Task: estimate the ML-DFT-r2SCAN result for tetragonal TaBZn2 (I-4m2).
Answer: elastic constant (C13) 115 GPa

Q: What does ML-DFT-r2SCAN give for tetragonal Y3GaSi18Au4 (I4/mmm)?
A: The elastic constant (C13) is 66 GPa.

Q: What does ML-DFT-r2SCAN give for orthorhombic Sr2Ni9Ge (Cmmm)?
A: The elastic constant (C13) is 84 GPa.

Task: estimate the ML-DFT-r2SCAN result for Sc2Pt2Zn15 (R-3m).
Answer: elastic constant (C13) 71 GPa

Task: estimate the ML-DFT-r2SCAN result for orthorhombic ZrRh4Fe2Sn (Pca21).
Answer: elastic constant (C13) 152 GPa

Task: estimate the ML-DFT-r2SCAN result for CaYTh2P4 (Cm).
Answer: elastic constant (C13) 57 GPa

Task: estimate the ML-DFT-r2SCAN result for tetragonal SrIrPdGe2 (I-4m2).
Answer: elastic constant (C13) 68 GPa

Q: What does ML-DFT-r2SCAN give for PtSi3As2 (P1)?
A: The elastic constant (C13) is 67 GPa.

Q: What does ML-DFT-r2SCAN give for orthorhombic RhAu2Zn2 (Cmmm)?
A: The elastic constant (C13) is 134 GPa.

Task: estimate the ML-DFT-r2SCAN result for monoclinic CsLuTe2O8 (C2/c).
Answer: elastic constant (C13) 41 GPa

Q: What does ML-DFT-r2SCAN give for trigonal AgPt2O3 (P-3m1)?
A: The elastic constant (C13) is 79 GPa.

Task: estimate the ML-DFT-r2SCAN result for orthorhombic Sc3Ag (Immm).
Answer: elastic constant (C13) 47 GPa

Task: estimate the ML-DFT-r2SCAN result for Sn2Ga3 (Fdd2).
Answer: elastic constant (C13) 41 GPa

Q: What does ML-r²SCAN+rVV10 give for trigonal TiSeS (P3m1)?
A: The elastic constant (C13) is 11 GPa.

Q: What does ML-DFT-r2SCAN give for Sr3Sc5ZnNi2Ag2 (P3m1)?
A: The elastic constant (C13) is 28 GPa.

Task: estimate the ML-DFT-r2SCAN result for rhombohedral Zr3Zn11Ni2Rh9 (R-3m).
Answer: elastic constant (C13) 120 GPa

Q: What does ML-DFT-r2SCAN give for orthorhombic ordered ScSe0.25S0.75 (Cmmm)?
A: The elastic constant (C13) is 78 GPa.

Task: estimate the ML-r²SCAN+U and HSE06 result for tetragonal GaTaMoO6 (P42nm).
Answer: elastic constant (C13) 167 GPa

Task: estimate the ML-DFT-r2SCAN result for monoclinic LaY6Al2ZnRh2 (Cm).
Answer: elastic constant (C13) 42 GPa

Q: What does ML-DFT-r2SCAN give for monoclinic Ba4SrAu (P21/m)?
A: The elastic constant (C13) is 7 GPa.

Q: What does ML-r²SCAN+rVV10 give for triclinic BAsSe2S2 (P-1)?
A: The elastic constant (C13) is 11 GPa.

Q: What does ML-DFT-r2SCAN give for orthorhombic RaB2O3 (Pmmn)?
A: The elastic constant (C13) is 26 GPa.

Task: estimate the ML-r²SCAN+rVV10 result for monoclinic Sc3SbI6 (P21/m).
Answer: elastic constant (C13) 8 GPa

Q: What does ML-DFT-r2SCAN give for Ti3Zn (I4/mmm)?
A: The elastic constant (C13) is 87 GPa.